A fitted model's guesses for real and hypothetical materials (not first-principles results)

Compound & Space group & Method & Spin polarization of the current [%] \\
\hline
Mn2CrScSe6 & R3, No. 146 & ML-r²SCAN+rVV10 & 100 \\
CaCo4Se8 & R3m & ML-r²SCAN & 32 \\
orthorhombic HfMnNb$_{6}$N$_{11}$ & Pmma & ML-r²SCAN & -11 \\
trigonal In$_{6}$Co$_{2}$Ni & P$\bar{3}$1m & ML-r²SCAN+rVV10 & 34 \\
monoclinic CaNi$_{9}$Si$_{3}$ & C2/m & ML-r²SCAN & 21 \\
MgCuTe4 & C2/m & ML-r²SCAN+rVV10 & 6 \\
rhombohedral LiEuSe$_{2}$ & R$\bar{3}$m & ML-r²SCAN & 94 \\
tetragonal Pd$_{3}$Mn$_{4}$Ga & P4/mmm & ML-r²SCAN & 25 \\
rhombohedral Al$_{3}$Cu$_{5}$ & R$\bar{3}$m & ML-r²SCAN & 27 \\
orthorhombic PbRuO$_{3}$ & Pnma & ML-r²SCAN & -84 \\
monoclinic ordered CuGeAs$_{0.5}$P$_{1.5}$ & C2 & ML-r²SCAN & 14 \\
Co2TiSe3 & P21/m & ML-r²SCAN+rVV10 & 9 \\
rhombohedral Cu$_{3}$Hf$_{3}$Te$_{8}$ & R$\bar{3}$m & ML-r²SCAN & 1 \\
orthorhombic Fe$_{6}$NiAu$_{5}$ & Immm & ML-r²SCAN & 64 \\
cubic Sc$_{6}$Fe$_{2}$CO & Fm$\bar{3}$m & ML-r²SCAN & -12 \\
orthorhombic MgCr$_{3}$Ag$_{13}$I$_{12}$F$_{18}$ & Amm2 & ML-r²SCAN+U & 36 \\